Estimated by a model fitted to DFT

crystal, space group, system, theory, remark, result
zinc-blende ZnSe, F-43m, C on Se's site next to Si on Zn's site, ML-predicted HSE06, shallow levels aren't counted, transition level ε(+1/0) measured down from the CBM 2.14 eV
ZrSiO4, I41/amd, "Ti migration by the interstitial mechanism, zircon-type, charge +1", surrogate HSE06, -, migration barrier 0.72 eV